Predictions of a model fitted to DFT (not first-principles results).

- titanium oxide TiO2 [Pbca, orthorhombic], Sb at an interstitial site: an ML model of the study of a defect (r2SCAN, against HSE06's band edges, with one trapped carrier's self-interaction removed) (remark: further charges may be stable) mid-gap defect formation energy in the most favourable chemical-potential limit -0.72 eV
- bcc Mo, Pt at infinite dilution: ML-r2SCAN solution energy relative to the elemental solute 0.33 eV
- scandium zirconium carbide Sc3Zr6C8 [R3, rhombohedral]: ML-r2SCAN K_0 181 GPa
- CuGaTeS [Cc, monoclinic], substitutional N on the Te site: ML-r2SCAN with HSE06 band edges (remark: further charges may be stable) (0/−) acceptor level above the valence band 0.02 eV
- Ca2PtHfO6 [P21/c]: ML-r2SCAN+U K_0 182 GPa
- amorphous SiO2-Na2O-SnO2 (18.4 mol% SnO2 and 14.9 mol% Na2O, balance SiO2): ML-r2SCAN with HSE06's shift (remark: a learned potential made the glass; this method failed a lab check) estimated E_Tauc 4.57 eV
- manganese cobalt carbide MnCo3C [Pm-3m, cubic], (100) face: ML-r2SCAN E_ads(H) from r2SCAN -0.65 eV